Estimated by a model fitted to DFT

crystal, method, work of separation [J/m²]
I4/mcm Ta5Ge3(101) on Fm-3m Ni(100), surrogate r²SCAN+rVV10, 4.47
Pnma LaRhO3(001)/Pnnm FeAs2(010), surrogate r²SCAN+rVV10, 1.62